Values estimated by a neural network for possibly hypothetical materials

We ran ML-r2SCAN on Ni₁₂Mg₃Te (P4/mmm) and found that its interband imaginary permittivity ε″ at 0.75 eV is 68. When TaNbMn2 (P4/mmm) is calculated with ML-r2SCAN, the interband imaginary permittivity ε″ at 0.75 eV is 5.03. When Ga₃Au₄ (I4̄3d) is calculated with ML-r2SCAN, the interband imaginary permittivity ε″ at 0.75 eV is 87. We ran ML-r2SCAN on CuAg2Ga8 (Immm) and found that its interband imaginary permittivity ε″ at 0.75 eV is 105. We ran ML-r2SCAN+rVV10 on Ba2Zn4Sb3O2 (I4/mmm) and found that its interband imaginary permittivity ε″ at 0.75 eV is 3.92. When Au₅Sr₂Ge₄ (Fmmm) is calculated with ML-r2SCAN, the interband imaginary permittivity ε″ at 0.75 eV is 50.4. When CdAgMgGe (Cm) is calculated with ML-r2SCAN, the interband imaginary permittivity ε″ at 0.75 eV is 28.0. When Cu₂NdZr₃ (P4mm) is calculated with ML-r2SCAN, the interband imaginary permittivity ε″ at 0.75 eV is 56. We ran ML-r2SCAN on CaRu2Sb2 (I4/mmm) and found that its interband imaginary permittivity ε″ at 0.75 eV is 14.3. When CuSr₂Ge₂ (C2/m) is calculated with ML-r2SCAN, the interband imaginary permittivity ε″ at 0.75 eV is 10.4. When Zn₃CuPt₄La₂ (P4̄m2) is calculated with ML-r2SCAN, the interband imaginary permittivity ε″ at 0.75 eV is 53. We ran ML-r2SCAN on HfNiRhMn (Pmmm) and found that its interband imaginary permittivity ε″ at 0.75 eV is 29.4. When Pt₈PdCo₂ (C2/m) is calculated with ML-r2SCAN, the interband imaginary permittivity ε″ at 0.75 eV is 95. When Ga2C (C2) is calculated with ML-r2SCAN+rVV10, the interband imaginary permittivity ε″ at 0.75 eV is 11.2. We ran ML-r2SCAN on TeAgGe₆ (Cmmm) and found that its interband imaginary permittivity ε″ at 0.75 eV is 15.5. We ran ML-r2SCAN on La₂Ni₁₀SbAsPd₄ (I4̄c2) and found that its interband imaginary permittivity ε″ at 0.75 eV is 54. When Pd₃Ni₈As₄ (Fm3̄m) is calculated with ML-r2SCAN, the interband imaginary permittivity ε″ at 0.75 eV is 49.9. We ran ML-r2SCAN on Au₂Ru₇Al₂Sr₄Ba₆ (R3̄m) and found that its interband imaginary permittivity ε″ at 0.75 eV is 28.8. We ran ML-r2SCAN+rVV10 on Ag₃Ba₂O₁₉ (R3̄m) and found that its interband imaginary permittivity ε″ at 0.75 eV is 3.58. We ran ML-r2SCAN on Ti13MoS4N4 (Pmm2) and found that its interband imaginary permittivity ε″ at 0.75 eV is 50.1. We ran ML-r2SCAN on PdNi₃CaB (P6/mmm) and found that its interband imaginary permittivity ε″ at 0.75 eV is 46.6. We ran ML-r2SCAN on Hf₂IrLa₂ (C2/m) and found that its interband imaginary permittivity ε″ at 0.75 eV is 54. When Ga₄Sc₂YSb₄ (Immm) is calculated with ML-r2SCAN, the interband imaginary permittivity ε″ at 0.75 eV is 47.2. When Y₂SeS (R3̄m) is calculated with ML-r2SCAN, the interband imaginary permittivity ε″ at 0.75 eV is 30.5. We ran ML-r2SCAN on Co2NiCdC (P4/mmm) and found that its interband imaginary permittivity ε″ at 0.75 eV is 42.0. When La₈Si₆Ge₂Pd₅Pt₁₅ (R3m) is calculated with ML-r2SCAN, the interband imaginary permittivity ε″ at 0.75 eV is 42.2. We ran ML-r2SCAN on YNbTi2Sb2 (I4mm) and found that its interband imaginary permittivity ε″ at 0.75 eV is 36.0. When Zn₃MgLa₂ (P3̄m1) is calculated with ML-r2SCAN, the interband imaginary permittivity ε″ at 0.75 eV is 57. When Al₄Sc₃La₉Ca₃ (Pm) is calculated with ML-r2SCAN, the interband imaginary permittivity ε″ at 0.75 eV is 52. When RuBi₃Pu₃I₆Cl₃ (P4̄2m) is calculated with ML-r2SCAN+rVV10, the interband imaginary permittivity ε″ at 0.75 eV is 3.56. When Ru₇Hf₃As₄ (C2/m) is calculated with ML-r2SCAN, the interband imaginary permittivity ε″ at 0.75 eV is 28.1. We ran ML-r2SCAN on Ir₄Ni₃V₂ (C2/m) and found that its interband imaginary permittivity ε″ at 0.75 eV is 80.